Machine-learning estimates, not calculations

When the C_N-Sn_Si pair in β-Si3N4 is calculated with ML-HSE06 (remark: shallow levels aren't counted), the transition level above valence band (0/-1) is 2.06 eV.
We ran ML-HSE06 on Al in place of one C atom next to Be in place of one Si atom in 4H-SiC [P63mc] (remark: shallow levels aren't counted) and found that its (+3/+1) level measured from the valence band maximum is 0.27 eV.
When the Mg_In-Na_i complex in bixbyite In2O3 is calculated with ML-predicted HSE06 (remark: shallow levels aren't counted), the location of ε(+1/0) above the valence band edge is 0.37 eV.
When silicon on the titanium site beside an As_O substitution in anatase TiO2 is calculated with ML-estimated HSE06 (remark: shallow levels aren't counted), the transition level above valence band (+5/+3) is 2.35 eV.
We ran ML-predicted HSE06 on the Au_Ge-Pd_Ge complex in diamond-cubic Ge [Fd-3m] (remark: shallow levels aren't counted) and found that its transition level above valence band (-1/-2) is 0.65 eV.
When the Fe interstitial with one Ti atom in place of a host Hf atom as its nearest neighbour in polar orthorhombic HfO2 is calculated with ML-predicted HSE06 (remark: shallow levels aren't counted), the -2/-4 ionization level above the VBM is 5.74 eV.
We ran ML-HSE06 on Ag on the Zn site paired with a vacancy on the Zn site in wurtzite ZnO (remark: shallow levels aren't counted) and found that its -2/-3 ionization level above the VBM is 2.46 eV.
We ran surrogate HSE06 on a single Cd atom replacing Si as a nearest neighbour of interstitial K in α-quartz SiO2 (remark: shallow levels aren't counted) and found that its thermodynamic +1/0 level above the valence band is 1.11 eV.
We ran ML-estimated HSE06 on C on La's site next to Sn on Al's site in rhombohedral LaAlO3 (remark: shallow levels aren't counted) and found that its transition level above valence band (-2/-3) is 4.54 eV.
When C on N's site next to interstitial Cu in orthorhombic Si2N2O is calculated with surrogate HSE06 (remark: shallow levels aren't counted), the E(+2/+1) − E_VBM is 0.38 eV.
When Hf substituting for Ga next to the Ca-on-Ga substitution in wurtzite GaN is calculated with ML-estimated HSE06 (remark: shallow levels aren't counted), the transition level above valence band (+1/0) is 0.15 eV.
When Nb on In's site next to Zn on In's site in zinc-blende InP is calculated with ML-HSE06 (remark: shallow levels aren't counted), the +1/0 charge-state transition energy above the VBM is 1.04 eV.
We ran ML-predicted HSE06 on Ti substituting for Ga immediately neighbouring Ti at a site normally held by Ga in β-Ga2O3 (remark: shallow levels aren't counted) and found that its location of ε(+1/0) above the valence band edge is 3.63 eV.
We ran ML-estimated HSE06 on an As atom occupying a N site paired with a Sc atom occupying an Al site in wurtzite AlN (remark: shallow levels aren't counted) and found that its location of ε(+2/+1) above the valence band edge is 0.85 eV.
When Al occupying one Ga site and the Ta-on-Zn substitution side by side in crystalline InGaZnO4, with Ga and Zn ordered in rows is calculated with ML-predicted HSE06 (remark: shallow levels aren't counted), the thermodynamic charge transition level (+2/+1) from the valence band is 2.73 eV.
When the Ti-on-Hf substitution as a nearest neighbour of Li at a site normally held by Zr in HfZrO4 [Pc] (an ordered alloy) is calculated with ML-estimated HSE06 (remark: shallow levels aren't counted), the transition level above valence band (0/-1) is 1.08 eV.
When Sc occupying one Ca site adjacent to the Te_F substitutional defect in fluorite CaF2 is calculated with surrogate HSE06 (remark: shallow levels aren't counted), the E(+6/+4) − E_VBM is 0.7 eV.
When O on the S site paired with a Be atom at an interstitial site in bulk 2H-WS2 is calculated with ML-predicted HSE06 (remark: shallow levels aren't counted), the ε(+2/+1) referenced to the valence band edge is 0.73 eV.
When substitutional Nb on the B site in the first coordination shell of B substituting for N in bulk hexagonal BN is calculated with ML-predicted HSE06 (remark: shallow levels aren't counted), the position of the +1/0 level above the VBM is 2.44 eV.
We ran ML-HSE06 on interstitial Cl next to interstitial Co in diamond cubic Si [Fd-3m] (remark: shallow levels aren't counted) and found that its thermodynamic charge transition level (+1/0) from the valence band is 0.67 eV.
When the 1NN complex of Ti occupying one La site with substitutional F on the O site in hexagonal La2O3 is calculated with ML-predicted HSE06 (remark: shallow levels aren't counted), the ε(0/-2) above the valence band maximum is 5.07 eV.
We ran surrogate HSE06 on a nearest-neighbor pair of Lu on the Y site and substitutional As on the O sublattice in bixbyite Y2O3 (remark: shallow levels aren't counted) and found that its thermodynamic charge transition level (+3/+2) from the valence band is 1.81 eV.
We ran estimated HSE06 on Na on Al's site next to interstitial H in zinc-blende AlAs (remark: shallow levels aren't counted) and found that its transition level above valence band (+1/0) is 0.18 eV.